Learned estimates of DFT results for real and hypothetical materials:

We ran ML-r2SCAN on the (1 0 2) surface of MgLaSbO in P4/nmm, tetragonal (from the bulk band edges) and found that its ionization potential is 3.95 eV.
When the (100) surface of Ca2Al2TiO7 in P21 (from the bulk band edges) is calculated with ML-HSE06, the ionization potential is 5.59 eV.
We ran ML-r2SCAN on the interface between VPd<sub>2</sub> and ZnSe (110) and found that its interface energy is 0.88 J/m².
We ran ML-HSE06 on SrGeIrO5 in C2/c and found that its predicted band gap is 0.97 eV.
We ran ML-r2SCAN on yttrium rhodium silicide (Y<sub>2</sub>Rh<sub>2</sub>Si) in C2/c, monoclinic and found that its formation energy is -0.98 eV per atom.
We ran ML-PBEsol on the (2 1 1) surface of intermetallic PrHg<sub>3</sub> in Fm-3m, cubic and found that its surface energy is 0.84 J/m².
We ran ML-r2SCAN on the (110) surface of CuAlTeO6 in P42nm (from the bulk band edges) and found that its ionization potential is 7.80 eV.
When Nb<sub>20</sub>Ag<sub>5</sub>Se<sub>75</sub> glass (at.%) is calculated with ML-r²SCAN with HSE06's shift (remark: a learned potential made the glass; this method failed a lab check), the predicted Tauc gap is 1.25 eV.
We ran ML-r2SCAN on La2MnC3 in P1 and found that its shear modulus is 42.5 GPa.
We ran ML-HSE06 with spin–orbit coupling on CdS/In0.625Al0.375As0.75P0.25 on InP(110) (remark: this method failed a lab check) and found that its hole barrier from the first layer into the second is -1.17 eV.
When Y<sub>0.61</sub>Si<sub>0.39</sub>O<sub>1.05</sub>N<sub>0.43</sub> glass is calculated with ML-r2SCAN (remark: a learned potential made the glass), the formation energy is -2.88 eV/atom.
When PbTi on amorphous HfO2 with 4.5 O/nm² between them is calculated with ML-r2SCAN (remark: a learned potential made the glass; this method failed a lab check), the effective work function is 3.91 eV.
We ran ML-r2SCAN on scandium cobalt selenide (Sc<sub>12</sub>Co<sub>6</sub>Se) in Im-3, cubic and found that its bulk modulus is 77 GPa.
We ran ML-r2SCAN on a crystalline MoTiC<sub>2</sub> electrode on amorphous HfSiO<sub>4</sub> (remark: a learned potential made the glass) and found that its unrelaxed work of separation is 0.83 J/m².
When intermetallic PtNi<sub>8</sub> in I4/mmm, tetragonal is calculated with ML-r2SCAN, the bulk modulus is 221 GPa.
We ran ML-r²SCAN+rVV10 on Si<sub>0.89</sub>Zn<sub>0.11</sub>O<sub>1.05</sub>N<sub>0.56</sub> glass (remark: a learned potential made the glass) and found that its Young's modulus is 120 GPa.